Estimates, from a fitted model

# ML-estimated formation enthalpy [eV atom⁻¹]; ML-estimated linear thermal expansion coefficient [10⁻⁶/K]
CsPb2F5 is -2.47 29.2
K9TmSb4 is -0.60 33.2
Y2Se3 (#11) is -2.14 10.7
GaW3 is -0.03 6.1
PrNO4 is -1.80 18.3
MgBi (#225) is -0.28 20.6
Rb5Sm3Li2Er2F22 is -3.85 22.4
Nb2SO7 is -2.29 9.2
Eu7Se4 is -1.76 21.2
TeSc3 is -0.76 12.8
SrHN is -0.76 13.6
Ga3Pt is -0.47 14.3
Nb2Ag3 is 0.14 11.8
Br6K2Mo is -1.32 33.5
Sr3Ga3N5 is -0.79 9.9
Sr2NiSO6 is -2.40 12.9
C6Ti23 is -0.46 7.5
RbWNb3 is 0.14 11.1
Cs2O7Te2 (P21/c) is -1.46 19.4
Ga3Sn2Br17 is -0.94 27.9
Rb3PrBr6 is -2.12 34.4
Cs3EuCl6 (Fm-3m) is -2.37 27.1
CuO10Cl4 is -0.15 28.1
AlIr3 is -0.47 8.3
NaBrF4 is -1.63 42.2
Y6Pd2S13 is -1.84 11.2
Ca2Nb2Si4O15 is -3.16 5.1
AlTlIF9 is -2.35 27.0
NaGaSe2 is -1.02 20.7
La0.4Ho0.6 is -0.06 9.7
DyO2 is -3.36 9.7
NiN6 is 0.61 24.1